Predictions of a model fitted to DFT for materials that may not exist (not first-principles results):

Ni(111) [Fm3̄m]/Li₃Sb(110) [Fm3̄m], coincidence cell 2; ML-r2SCAN+rVV10 with HSE06 band edges (remark: this method failed a lab check); φ_Bn 0.31 eV
PrH₂(111) [Fm3̄m]/Ag₂SO₄(011) [Fddd]; ML-r2SCAN+rVV10 with HSE06 band edges (remark: this method failed a lab check; 4f levels left out); φ_Bn 0.30 eV
In(001) [I4/mmm]/PtO₂(110) [Pnnm]; ML-r2SCAN+rVV10 with HSE06 band edges (remark: this method failed a lab check); φ_Bn 0.90 eV
CuAl(101̄) [C2/m]/MgO(100) [Fm3̄m]; ML-r2SCAN+rVV10 with HSE06 band edges (remark: this method failed a lab check); φ_Bn 2.63 eV
YAg(110) [Pm3̄m]/Al₂O₃(0001) [R3̄c]; ML-r2SCAN+rVV10 with HSE06 band edges (remark: this method failed a lab check); φ_Bn 3.02 eV
Th(100) [Fm3̄m]/Ba₂MgWO₆(100) [Fm3̄m]; ML-r2SCAN+rVV10 with HSE06 band edges (remark: this method failed a lab check); φ_Bn 0.32 eV
TiSi₂(010) [Fddd]/ZnGeO₃(0001) [R3̄]; ML-r2SCAN+rVV10 with HSE06 band edges (remark: this method failed a lab check); φ_Bn 0.41 eV
P4/mmm MnPd(001) on Pnnm FeP2(101); ML-r2SCAN+rVV10 with HSE06 band edges (remark: this method failed a lab check); φ_Bn 0.72 eV
Pd₂B(101) [Pnnm]/Ge(111) [Fd3̄m]; ML-r2SCAN+rVV10 with HSE06 band edges (remark: this method failed a lab check); φ_Bn 0.72 eV
Mo₂C(010) [Pbcn]/BaZrO₃(100) [Pm3̄m]; ML-r2SCAN+rVV10 with HSE06 band edges (remark: this method failed a lab check); φ_Bn 1.19 eV
NbP(101) [I4₁md]/RbBr(100) [Fm3̄m]; ML-r2SCAN+rVV10 with HSE06 band edges (remark: this method failed a lab check); φ_Bn 1.47 eV
CoSn(101̄0) [P6/mmm]/Si₃Ge(112) [P4̄m2] [diamond structure (110)]; ML-r2SCAN+rVV10 with HSE06 band edges (remark: this method failed a lab check); φ_Bn 0.48 eV
NbAs₂(201̄) [C2/m]/RuSi(100) [P2₁3]; ML-r2SCAN+rVV10 with HSE06 band edges (remark: this method failed a lab check); φ_Bn 0.42 eV
Hf₃AlN(021) [Cmcm]/MoO₃(100) [Pnma]; ML-r2SCAN+rVV10 with HSE06 band edges (remark: this method failed a lab check); φ_Bn 0.14 eV
Pnma ZrGe(010) on Fm-3m MgO(100), fit 2; ML-r2SCAN+rVV10 with HSE06 band edges (remark: this method failed a lab check); φ_Bn 2.86 eV
Ra(111) [Im3̄m]/Al₂TiO₅(010) [Cmcm]; ML-r2SCAN+rVV10 with HSE06 band edges (remark: this method failed a lab check); φ_Bn 0.40 eV
TbHg(100) [Pm3̄m]/MoTe₂(0001) [P6₃/mmc]; ML-r2SCAN+rVV10 with HSE06 band edges (remark: this method failed a lab check; 4f levels left out); φ_Bn 0.35 eV
Im-3m Ta(110) on Pnma YScO3(100); ML-r2SCAN+rVV10 with HSE06 band edges (remark: this method failed a lab check); φ_Bn 1.82 eV
PrCd(100) [Pm3̄m]/CuCl(110) [F4̄3m]; ML-r2SCAN+rVV10 with HSE06 band edges (remark: this method failed a lab check; 4f levels left out); φ_Bn 0.75 eV
SrSn(010) [Cmcm]/PrN(100) [Fm3̄m]; ML-r2SCAN+rVV10 with HSE06 band edges (remark: this method failed a lab check; 4f levels left out); φ_Bn -0.56 eV
Ta₂Se₃(101̄) [P2₁/m]/CuGaS₂(101) [I4̄2d]; ML-r2SCAN+rVV10 with HSE06 band edges (remark: this method failed a lab check); φ_Bn 1.26 eV
TaN(100) [Fm3̄m]/SrN₂O₆(100) [Pa3̄]; ML-r2SCAN+rVV10 with HSE06 band edges (remark: this method failed a lab check); φ_Bn 1.01 eV
R-3c Ni3C(10-14) on I-42d AgGaS2(101); ML-r2SCAN+rVV10 with HSE06 band edges (remark: this method failed a lab check); φ_Bn 0.95 eV
Al(111) [Fm3̄m]/Ba₃SiO₅(112) [I4/mcm]; ML-r2SCAN+rVV10 with HSE06 band edges (remark: this method failed a lab check); φ_Bn 3.27 eV
In(001) [I4/mmm]/Th₃P₄(100) [I4̄3d]; ML-r2SCAN+rVV10 with HSE06 band edges (remark: this method failed a lab check); φ_Bn -0.23 eV
ScGe₂(021) [Cmcm]/CuInSe₂(110) [I4̄2d]; ML-r2SCAN+rVV10 with HSE06 band edges (remark: this method failed a lab check); φ_Bn -0.16 eV
C2 Ni5Ge3(100) on R-3m KLaO2(0001), fit 2; ML-r2SCAN+rVV10 with HSE06 band edges (remark: this method failed a lab check); φ_Bn 4.18 eV
Fm-3m Al(111) on Fm-3m SrO(100); ML-r2SCAN+rVV10 with HSE06 band edges (remark: this method failed a lab check); φ_Bn 0.98 eV
C(0001) [P6₃/mmc]/YScO₃(100) [Pnma]; ML-r2SCAN+rVV10 with HSE06 band edges (remark: this method failed a lab check); φ_Bn 4.05 eV
Cu₆Sn₅(100) [C2/c]/LaAlO₃(110) [Pm3̄m]; ML-r2SCAN+rVV10 with HSE06 band edges (remark: this method failed a lab check); φ_Bn 1.17 eV
Sm(0001) [P6₃/mmc]/CoSb₃(110) [Im3̄]; ML-r2SCAN+rVV10 with HSE06 band edges (remark: this method failed a lab check; 4f levels left out); φ_Bn 0.68 eV
PrMg(111) [Pm3̄m]/CuPN₂(100) [I4̄2d]; ML-r2SCAN+rVV10 with HSE06 band edges (remark: this method failed a lab check; 4f levels left out); φ_Bn 1.96 eV